This document contains no calculations or measurements, only machine-learned estimates of what each named method would give. Some random noise has been added.

Checked the ML-predicted HSE06 binding energy (positive if they attract) (between neutral defects) for Ag on Al's site next to H on O's site in α-Al2O3 (R-3c) and got about 3.13 eV.
The ML-predicted HSE06 number for the binding energy (positive if they attract) (between neutral defects) of the Ge<sub>Be</sub>–Na<sub>i</sub> complex in wurtzite beryllium oxide is 0.1 eV.
Result for an interstitial Zr atom at the interface that Si(100) forms with a-Al₂Hf₂O₇ (remark: an idealized interface; a learned potential made the glass), ML-predicted r2SCAN level, bulk-to-interface transfer energy (dopant energy at the best interface site minus that in the semiconductor): -2.09 eV.
For a system consisting of the platinum-lanthanum pair (Pt(Si)–La(Si)) in diamond cubic Si (No. 227), the ML-predicted HSE06 binding energy for neutral defects (positive = bound) is about 1.29 eV.
The binding energy (positive if they attract) (between neutral defects) obtained with ML-predicted HSE06 for Mo on Ti's site next to interstitial Nb in rutile TiO2 (P42/mnm) is about 2.19 eV.
With exchange and correlation described by ML-predicted HSE06, the Eb for neutral pair from neutral constituents (energy released on pairing) for P on the Ge site paired with an O monovacancy (PGe–VO) in α-quartz GeO2 (P3121) is 0.2 eV.
The ML-predicted r2SCAN number for the segregation energy (negative when the best interface site is more stable than a site inside the semiconductor) of C at an interstitial site at the junction of PdGe (MnP type) and Si(111) (remark: an idealized interface) is -1.51 eV.
We report the ML-predicted r2SCAN segregation energy per atom (most stable interface position minus a position inside the semiconductor) for a-Al₂Mg₂O₅ on Si(100) with N at an interstitial site at the interface (remark: an idealized interface; a learned potential made the glass) as -1.1 eV.
The short answer is that the ML-predicted r2SCAN best-site segregation energy for the Nb_i defect at the interface of IrGa (relaxed from COD 1523837) on SiGe(110) (remark: an idealized interface) is -2.0 eV.
We consider the NiAl(110)/ZrC(001) interface with P at 6.0 atoms per nm² (remark: not checked against measurements), for which the ML-predicted r2SCAN interfacial work of separation (both surfaces relaxed, impurity retained by the one that binds it more strongly) is about 1.2 J m-2.
For the minimum segregation energy (interface minus semiconductor interior, at the most favourable site) for an interstitial H atom at the interface between La and Si(111) (remark: an idealized interface), the ML-predicted r2SCAN value is -2.1 eV.
Note that the ML-predicted r2SCAN+rVV10 separation energy per unit area (after relaxation, impurity kept on the side that minimizes the energy) for Zn(0001) bonded to V-ended V₃Si(111) with S at an areal density of 10.6 nm^-2 in between (remark: this method has passed no lab check, and failed one on pairs that react) is about 0.68 J m-2.
The ML-predicted r2SCAN solute segregation energy (energy with the dopant at its preferred interface site less that with it in the semiconductor) for interstitial Al at the buried interface of WSi₂-covered Si(100) (remark: an idealized interface) is -2.2 eV.
